Estimates from a network trained on simulations for known or invented materials (not simulated directly):

compound, symmetry, functional, bulk modulus [GPa]
Sr3Cu3Zn8, Immm, ML-r²SCAN, 56
Sc2ZrN2Se, "P-3m1, trigonal", ML-LDA, 187
Na3AlCr2O6 (sodium aluminum chromium oxide), "C2/m, monoclinic", ML-r²SCAN, 142
NiHfSi2O7, "P-3, trigonal", ML-r²SCAN+U, 150